Calculated results with some random noise added

monoclinic ZrO2, complex of the Ti-on-Zr substitution and Si occupying one Zr site at nearest-neighbour separation | approximate HSE06 | position of the 0/-1 level above the VBM 3.54 eV
bulk hexagonal BN, Al at a B site paired with B substituting for N | approximate HSE06 | reaction energy gain for Al_B(0) + B_N(-2) → Al_B–B_N(-2) 0.43 eV
zinc-blende GaAs, As on Ga's site next to a vacancy of Ga | approximate HSE06 (remark: As_Ga–v_Ga(+1) can rearrange into a lower defect; As_Ga–v_Ga can rearrange into a lower defect) | E_C − ε(+1/0) 1.18 eV
beta-Ga2O3, Al_Ga-Be_Ga complex | approximate HSE06 | position of the 0/-1 level above the VBM 1.28 eV
wurtzite GaN, complex of Fe on the Ga site and Sc in place of one Ga atom | approximate HSE06 | Fermi-level-dependent binding energy at the valence band's top 0.12 eV
ZnO (P63mc), migration of interstitial In, wurtzite, charge +3 | approximate HSE06 (remark: r2SCAN's barrier changed by +0.34 eV from the smaller supercell to the larger, so it may not be converged in the cell's size) | activation energy for migration (within the (0 0 1) plane) 1.16 eV
InP (F-43m), molybdenum migration by the interstitial mechanism, zinc-blende, charge +1, unpaired electrons: 5 | approximate HSE06 (remark: The test that the top is a first-order saddle didn't settle) | hopping barrier for long-range diffusion (in all three dimensions) 1.19 eV
monoclinic HfO2 (P21/c), La on Hf's site next to Nb on Hf's site | approximate HSE06 | complex binding energy for total charge +1 0.41 eV
Hf0.5Zr0.5O2 in hafnia's polar orthorhombic form, with Hf and Zr in alternate (001) planes, N on O's site next to Y on Zr's site | approximate HSE06 | location of ε(+1/0) above the valence band edge 2.02 eV
HfSiO4, Zr atom at an interstitial site [+2], zircon-type | approximate r2SCAN | rate-limiting migration barrier (along [0 0 1]) 0.46 eV
α-Al2O3, vacant O site with the C_O substitutional defect as its nearest neighbour | approximate HSE06 | binding energy with pair and constituents neutral 1.05 eV
2H-MoS2 (P63/mmc), W on Mo's site next to interstitial H | approximate HSE06 | binding energy (positive if they attract) (W_Mo(0) + H_i(0) → W_Mo–H_i(0)) 0.11 eV
SiO2 (P3221), interstitial Li diffusion, α-quartz, charge +1 | approximate r2SCAN | energy barrier for diffusion (excluding formation) (along [0 0 1]) 0.5 eV
Sc2O3 (Ia-3), migration of interstitial Zr, bixbyite, charge +4 | approximate HSE06 | kinetic barrier to long-range diffusion (in all three dimensions) 2.67 eV
4H-SiC, 1NN complex of the Sc-on-Si substitution with a single As atom replacing Si | approximate HSE06 | complex binding energy, As_Si(+1) + Sc_Si(0) → As_Si–Sc_Si(+1) 0.03 eV
hexagonal La2O3, vacant O site directly beside a vacancy left by a missing O atom | approximate HSE06 (remark: a level of v_O(-1) may be missing) | binding energy for v_O(-1) + v_O(0) → v_O–v_O(-1) -0.28 eV
bixbyite In2O3 (Ia-3), nearest-neighbour configuration of the O interstitial and Zr on the In sublattice | approximate HSE06 | thermodynamic +1/-1 level above the valence band 2.07 eV
wurtzite AlN (P63mc), Hf_Al-O_N pair | approximate HSE06 | thermodynamic charge transition level (0/-1) from the valence band 4.78 eV
zinc-blende ZnSe, Cd(Zn) diffusing via V(Zn) carrying total charge -2 | approximate r2SCAN | activation energy for migration (in all three dimensions) 1.3 eV
ZnS, Ca substituting Zn and migrating via a Zn vacancy [-2], zinc-blende | approximate r2SCAN (remark: The r2SCAN search in 216 sites also met a path whose top is at only about 1.3 eV) | migration barrier (in all three dimensions) 1.74 eV
zinc-blende SiGe (F-43m), complex of a P_Ge substitution and an O interstitial, an ordered alloy | approximate HSE06 | energy of the +1/-1 transition below the conduction band bottom 0.07 eV
fluorite CaF2, nearest-neighbor pair of an yttrium atom occupying a calcium site and a sodium atom occupying a calcium site | approximate HSE06 | +1/0 ionization level above the VBM 0.36 eV
ZrSiO4, N_O–V_O complex [+1], zircon-type | approximate r2SCAN (remark: In r2SCAN a form with the empty site further from the guest, or the host further rearranged, lies up to 0.5 eV below the lowest compact form; The r2SCAN search in 96 sites also met a path whose top is at only about 1.8 eV) | hopping barrier for long-range diffusion (along [1 0 0]) 2.64 eV
quartz-type GeO2, vacancy left by a missing O atom in the first coordination shell of a single O vacancy | approximate HSE06 (remark: at or just beyond a band edge in HSE06) | position of the -1/-2 level above the VBM 5.4 eV
Si-I, S_Si substitutional defect as a nearest neighbour of Ge on the Si sublattice | approximate HSE06 | defect-pair binding energy for Ge_Si(0) + S_Si(+2) → Ge_Si–S_Si(+2) -0.21 eV
TiO2, Si_i in charge state +4, anatase | approximate r2SCAN | migration energy (in all three dimensions) 2.22 eV
diamond, single P atom replacing C and the Al_C substitutional defect on neighbouring sites | approximate HSE06 | energy released by the reaction Al_C(-1) + P_C(+1) → Al_C–P_C(0) -0.28 eV
cubic Y2O3 (Ia-3), Ca on Y's site next to F on O's site | approximate HSE06 | energy gain upon Ca_Y(-1) + F_O(-1) → Ca_Y–F_O(-2) -0.47 eV
alpha-Ge, V_Ge vacancy beside N at a Ge site | approximate HSE06 | charge-conserving binding energy for N_Ge(+1) + v_Ge(-1) → N_Ge–v_Ge(0) 1.86 eV
Cu2O (Pn-3m), chromium migration by the interstitial mechanism, cuprite, charge +1, unpaired electrons: 5 | approximate HSE06 (remark: The search reached its limit of time before it had tried every likely hop, so a lower path is likelier than usual; In HSE06, in the smaller cell, the end of a hop relaxed to below the form that HSE06's barrier counts from, so that barrier may be too low by about 0.2 eV) | diffusion barrier (in all three dimensions) 0.48 eV